Machine-learning estimates, not calculations

## HfZrO4 in Pc, Cd on Hf's site next to P on Zr's site, an ordered alloy
ML-HSE06 hybrid DFT results
binding energy (positive if they attract) (between neutral defects): 4.46 eV

## β-Ga2O3 in C2/m, Nb on Ga's site next to interstitial Ni
ML-estimated HSE06 hybrid DFT results
binding energy (positive if they attract) (between neutral defects): 0.34 eV

## germanium (Ge), Au-vacancy complex
ML-estimated HSE06 hybrid DFT results
binding energy (positive if they attract) (Au_Ge(-1) + v_Ge(-2) → Au_Ge–v_Ge(-3)): 1.37 eV

## θ-alumina in C2/m, no. 12, defect pair of Si on the O site and interstitial H
estimated HSE06 hybrid DFT results
binding energy (positive if they attract) (between neutral defects): 3.32 eV

## gallium nitride (GaN), defect pair of Si on the N site and Y on the Ga site
estimated HSE06 hybrid DFT results
binding energy (positive if they attract) (Si_N(+2) + Y_Ga(0) → Si_N–Y_Ga(+2)): 0.61 eV

## monoclinic HfO2 in P21/c, Ca on Hf's site next to Mn on Hf's site
ML-estimated HSE06 hybrid DFT results
binding energy (positive if they attract) (Ca_Hf(-2) + Mn_Hf(-1) → Ca_Hf–Mn_Hf(-3)): -0.13 eV

## zinc oxide (ZnO), defect pair of Ag on the Zn site and P on the Zn site
ML-estimated HSE06 hybrid DFT results
binding energy (positive if they attract) (Ag_Zn(-1) + P_Zn(+3) → Ag_Zn–P_Zn(+2)): 1.64 eV

## alpha-quartz germanium dioxide, defect pair of Si on the Ge site and interstitial Cu
ML-predicted HSE06 hybrid DFT results
binding energy (positive if they attract) (Si_Ge(0) + Cu_i(-1) → Si_Ge–Cu_i(-1)): 0.36 eV

## carbon (C) in Fd3̄m, no. 227, defect pair of interstitial Fe and interstitial H
ML-estimated HSE06 hybrid DFT results
binding energy (positive if they attract) (Fe_i(0) + H_i(-1) → Fe_i–H_i(-1)): 1.47 eV

## alpha-quartz silica, defect pair of Zn on the Si site and Zr on the Si site
ML-estimated HSE06 hybrid DFT results
binding energy (positive if they attract) (between neutral defects): 1.02 eV

## aluminum nitride (AlN), defect pair of Ge on the Al site and interstitial K
surrogate HSE06 hybrid DFT results
binding energy (positive if they attract) (Fermi level at mid-gap): -0.52 eV

## magnesium oxide (MgO), defect pair of Ca on the Mg site and La on the Mg site
ML-HSE06 hybrid DFT results
binding energy (positive if they attract) (Fermi level at the valence band's top): -0.09 eV

## bixbyite In2O3 in Ia-3, interstitial In next to interstitial Ni
surrogate HSE06 hybrid DFT results
binding energy (positive if they attract) (In_i(+1) + Ni_i(0) + e⁻ → In_i–Ni_i(0)): 0.42 eV

## 3C-SiC in F-43m, Be on Si's site next to Ta on Si's site
ML-predicted HSE06 hybrid DFT results
binding energy (positive if they attract) (between neutral defects): 2.49 eV

## 2H-tungsten disulfide in P6₃/mmc, no. 194, defect pair of O on the S site and P on the S site
ML-predicted HSE06 hybrid DFT results
binding energy (positive if they attract) (Fermi level at the valence band's top): -0.02 eV

## diamond cubic Si in Fd-3m, interstitial Cr next to interstitial Li
ML-estimated HSE06 hybrid DFT results
binding energy (positive if they attract) (Cr_i(0) + Li_i(+1) → Cr_i–Li_i(+1)): 0.34 eV

## hexagonal La2O3 in P-3m1, vacancy of La next to interstitial Fe
ML-estimated HSE06 hybrid DFT results
binding energy (positive if they attract) (between neutral defects): 6.65 eV

## IGZO (InGaZnO₄) in P2/m, no. 10, defect pair of F on the O site and Hf on the Zn site, ordered arrangement of the alloy atoms
ML-HSE06 hybrid DFT results
binding energy (positive if they attract) (F_O(+1) + Hf_Zn(+2) → F_O–Hf_Zn(+3)): -0.69 eV

## C-type yttrium oxide, defect pair of Be on the Y site and Mn on the Y site
ML-estimated HSE06 hybrid DFT results
binding energy (positive if they attract) (Be_Y(-1) + Mn_Y(0) → Be_Y–Mn_Y(-1)): 0.49 eV

## gallium arsenide (GaAs), defect pair of Cl on the As site and antisite Ga on the As sublattice
estimated HSE06 hybrid DFT results
binding energy (positive if they attract) (Cl_As(+2) + Ga_As(-2) → Cl_As–Ga_As(0)): 1.23 eV

## monoclinic zirconia, defect pair of As on the O site and Nb on the Zr site
ML-predicted HSE06 hybrid DFT results
binding energy (positive if they attract) (As_O(-1) + Nb_Zr(0) → As_O–Nb_Zr(-1)): 0.47 eV

## tetragonal rutile tin dioxide, defect pair of Re on the Sn site and Zn on the Sn site
surrogate HSE06 hybrid DFT results
binding energy (positive if they attract) (Re_Sn(+3) + Zn_Sn(-1) → Re_Sn–Zn_Sn(+2)): 1.9 eV

## indium phosphide (InP), defect pair of Ga on the P site and interstitial Mn
ML-HSE06 hybrid DFT results
binding energy (positive if they attract) (Ga_P(0) + Mn_i(+1) → Ga_P–Mn_i(+1)): 1.11 eV

## zirconium silicate (ZrSiO₄) in I4₁/amd, no. 141, defect pair of Ge on the Zr site and antisite O on the Si sublattice
ML-predicted HSE06 hybrid DFT results
binding energy (positive if they attract) (Ge_Zr(0) + O_Si(-1) → Ge_Zr–O_Si(-1)): 0.61 eV

## 2H-molybdenum disulfide, defect pair of As on the Mo site and P on the S site
surrogate HSE06 hybrid DFT results
binding energy (positive if they attract) (As_Mo(-1) + P_S(-1) → As_Mo–P_S(-2)): -0.26 eV

## zinc-blende GeSi in F4̄3m, no. 216, defect pair of Bi on the Ge site and P on the Si site, ordered arrangement of the alloy atoms
ML-predicted HSE06 hybrid DFT results
binding energy (positive if they attract) (Bi_Ge(+1) + P_Si(+1) + 2 e⁻ → Bi_Ge–P_Si(0)): 0.5 eV

## bixbyite scandium oxide, defect pair of Li on the Sc site and interstitial Co
ML-estimated HSE06 hybrid DFT results
binding energy (positive if they attract) (Li_Sc(-2) + Co_i(0) → Li_Sc–Co_i(-2)): 0.61 eV

## boron nitride (BN) in F4̄3m, no. 216, defect pair of In on the B site and a vacant N site
ML-predicted HSE06 hybrid DFT results
binding energy (positive if they attract) (Fermi level at mid-gap): 2.89 eV